A fitted model's guesses.

Task: estimate the ML-DFT-r2SCAN result for amorphous CoNiLaB (atomic ratio Co:Ni:La:B = 26:16:7:51) (remark: a learned potential made the glass).
Answer: bond length (mean) 2.351 angstrom

Task: estimate the ML-r2SCAN+rVV10 result for amorphous Te–Zr–O–N (21.8 at.% Te, 16.4 at.% Zr, 32.8 at.% O and 29.1 at.% N) (remark: a learned potential made the glass).
Answer: bond length (mean) 2.120 angstrom

Task: estimate the ML-r2SCAN+rVV10 result for amorphous Ta–Ca–Si–O (17.5 at.% Ta, 7.9 at.% Ca, 7.6 at.% Si and 66.9 at.% O) (remark: a learned potential made the glass).
Answer: bond length (mean) 2.035 angstrom

Q: What does ML-r2SCAN+rVV10 give for amorphous AsSbS (atomic ratio As:Sb:S = 26:23:51) (remark: a learned potential made the glass)?
A: The bond length (mean) is 2.438 angstrom.

Q: What does ML-r2SCAN+rVV10 give for amorphous Al71Zr19Mg10 oxide (remark: a learned potential made the glass)?
A: The bond length (mean) is 1.908 angstrom.

Q: What does ML-r2SCAN+rVV10 give for amorphous TaGeSiTe (atomic ratio Ta:Ge:Si:Te = 12:9:48:31) (remark: a learned potential made the glass)?
A: The bond length (mean) is 2.506 angstrom.

Q: What does ML-r2SCAN+rVV10 give for amorphous B–Y–Mg–O (18.7 at.% B, 15.4 at.% Y, 7.5 at.% Mg and 58.5 at.% O) (remark: a learned potential made the glass)?
A: The bond length (mean) is 2.001 angstrom.

Q: What does ML-r2SCAN+rVV10 give for amorphous AlCH (atomic ratio Al:C:H = 41:54:5, mass density 2.332 g cm⁻³) (remark: a learned potential made the glass)?
A: The bond length (mean) is 1.878 angstrom.

Q: What does ML-r2SCAN+rVV10 give for amorphous Zn59W23S11Te7 oxide (remark: a learned potential made the glass)?
A: The bond length (mean) is 1.909 angstrom.

Task: estimate the ML-r2SCAN+rVV10 result for amorphous Ta–Al–Si–O (15.9 at.% Ta, 11.1 at.% Al, 5.5 at.% Si and 67.5 at.% O) (remark: a learned potential made the glass).
Answer: bond length (mean) 1.851 angstrom

Q: What does ML-r2SCAN+rVV10 give for amorphous Ta–Ti–Zr–W–O (11.2 at.% Ta, 7.1 at.% Ti, 5.6 at.% Zr, 5.6 at.% W and 70.4 at.% O) (remark: a learned potential made the glass)?
A: The bond length (mean) is 1.968 angstrom.

Q: What does ML-r2SCAN+rVV10 give for amorphous Ti–Ge–O (26.7 at.% Ti, 6.7 at.% Ge and 66.7 at.% O) (remark: a learned potential made the glass)?
A: The bond length (mean) is 1.904 angstrom.